{"compound": "HfNiB₃", "space_group": "Cmcm", "method": "ML-r²SCAN", "lowest plasma frequency [eV]": 2.81}
{"compound": "Sc₇AlCl₁₂", "space_group": "R3", "system": "at 300 K", "method": "ML-r²SCAN", "isochoric heat capacity [MJ/(m³ K)]": 1.61}